At the ML-r²SCAN level, Tm₄Pr₆Na₃K₃S₁₈ in No. 63 shows a hole mass of 1.47 m_e.
According to ML-r2SCAN+rVV10 with HSE06 band edges, rhombohedral GeTe(112̄0) covered by NdCd(110) (remark: this method failed a lab check; 4f levels left out) has an electron Schottky barrier of 0.44 eV.
At the ML-r2SCAN+rVV10 with HSE06 band edges level, SrN₂O₆(100) covered by Ni(111) (remark: this method failed a lab check) shows an electron Schottky barrier of 1.13 eV.
According to ML-r²SCAN, Zn₂₀Cu₃Nb₅Ti₂ in No. 156 has a compression modulus of 136 GPa.
At the ML-r²SCAN level, Nb12NiZn3 in Pmmm shows a plasma frequency ω_p of 3.02 eV.
According to ML-HSE06, amorphous Ga26Te74 (remark: a learned potential made the glass) has a predicted band gap excluding tail states of 1.35 eV.
At the ML-r2SCAN+rVV10 level, Re(0001) on BaO(110) (rock salt structure) (remark: this method failed a lab check) shows an interfacial work of separation of 1.39 J/m^2.
At the ML-r²SCAN level, W₁₄Tl₄N₂₁ in No. 146 shows a ΔE_f of -0.36 eV/atom.